Estimated by a model fitted to DFT

1. cuprite (Cu₂O), titanium–niobium complex (Ti_Cu–Nb_Cu): ML-estimated DFT-HSE06 (remark: shallow levels aren't counted) (2+/+) level relative to the valence band maximum 0.98 eV
2. alpha-quartz GeO2 in P3121, K on Ge's site next to interstitial Ni: estimated DFT-HSE06 association energy (energy released on pairing) for neutral pair from neutral constituents 4.78 eV
3. InP, hydrogen–niobium complex (Hᵢ–Nb_In): estimated DFT-HSE06 (remark: shallow levels aren't counted) (+/0) level relative to the valence band maximum 1.34 eV
4. zircon (ZrSiO₄), nitrogen–zinc complex (Nᵢ–Zn_Zr): ML-DFT-HSE06 association energy (energy released on pairing) for neutral pair from neutral constituents 5.09 eV
5. SiC in #186, Taᵢ diffusion, 4H, +1 charge state: ML-predicted DFT-r2SCAN migration barrier 2.46 eV
6. alpha-Al2O3 in R-3c, Li on Al's site next to N on O's site: ML-estimated DFT-HSE06 (remark: shallow levels aren't counted) (4+/3+) level relative to the valence band maximum 0.79 eV
7. Ge, fluorine–carbon complex (Fᵢ–Cᵢ): ML-DFT-HSE06 (remark: shallow levels aren't counted) (0/-) level relative to the valence band maximum 0.47 eV
8. ordered Hf₀.₅Zr₀.₅O₂ in #7, hydrogen–silver complex (Hᵢ–Ag_Hf), chemically ordered alloy: ML-DFT-HSE06 association energy (energy released on pairing) for neutral pair from neutral constituents 5.18 eV
9. HfO2 in Pca21, C on O's site next to interstitial Cu: ML-estimated DFT-HSE06 (remark: shallow levels aren't counted) (+/0) level relative to the valence band maximum 2.79 eV
10. tetragonal SrTiO₃, strontium–tin complex (Sr_O–Sn_Ti): ML-DFT-HSE06 association energy (energy released on pairing) for EF at midgap 0.1 eV
11. wurtzite GaN in P63mc, Cd on Ga's site next to La on Ga's site: surrogate DFT-HSE06 association energy (energy released on pairing) for neutral pair from neutral constituents 0.33 eV
12. monoclinic Ga₂O₃, potassium–antimony complex (Kᵢ–Sb_Ga): estimated DFT-HSE06 association energy (energy released on pairing) for neutral pair from neutral constituents 0.16 eV
13. HfSiO4 in I41/amd, Ag on Hf's site next to Ge on Si's site: estimated DFT-HSE06 (remark: shallow levels aren't counted) (+/0) level relative to the valence band maximum 0.28 eV
14. rhombohedral LaAlO₃ in #167, potassium–molybdenum complex (Kᵢ–Mo_La): estimated DFT-HSE06 (remark: shallow levels aren't counted) (-/2-) level relative to the valence band maximum 5.21 eV
15. diamond cubic Si in Fd-3m, Pd on Si's site next to interstitial Si: ML-predicted DFT-HSE06 (remark: shallow levels aren't counted) (0/-) level relative to the valence band maximum 0.96 eV
16. AlN, carbon–zirconium complex (Cᵢ–Zr_Al): ML-estimated DFT-HSE06 (remark: shallow levels aren't counted) (2+/+) level relative to the valence band maximum 1.53 eV
17. cubic Sc₂O₃ in #206, chlorine–tin complex (Clᵢ–Sn_Sc): surrogate DFT-HSE06 (remark: shallow levels aren't counted) (+/0) level relative to the valence band maximum 3.51 eV
18. quartz (SiO₂) in #154, vacancy–antimony complex (V_Si–Sb_Si): ML-DFT-HSE06 (remark: shallow levels aren't counted) (-/3-) level relative to the valence band maximum 5.21 eV
19. cubic BAs, rhenium–niobium complex (Re_B–Nb_B): ML-DFT-HSE06 association energy (energy released on pairing) for EF at the CBM 0.59 eV
20. anatase TiO2 in I41/amd, Sr on Ti's site next to Zr on Ti's site: ML-DFT-HSE06 association energy (energy released on pairing) for Fermi level at the host's own trapped hole's level -0.08 eV
21. β-Si₃N₄, chromium–tantalum complex (Crᵢ–Ta_Si): ML-estimated DFT-HSE06 association energy (energy released on pairing) for (Ta_Si-Crᵢ)²⁻ from Ta_Si⁻ + Crᵢ⁻ 1.71 eV
22. tetragonal rutile SnO₂, copper–chlorine complex (Cu_Sn–Cl_O): ML-DFT-HSE06 (remark: shallow levels aren't counted) (-/2-) level relative to the valence band maximum 1.9 eV
23. Pt, vacancy-mediated cadmium diffusion on the platinum sublattice: ML-estimated DFT-r2SCAN migration barrier 1.56 eV
24. 2H-WS₂ in #194, complex formed by interstitial vanadium and a tellurium-for-sulfur substitution: ML-DFT-HSE06 association energy (energy released on pairing) for (Te_S-vanadiumᵢ)⁰ from Te_S⁰ + vanadiumᵢ⁰ 0.07 eV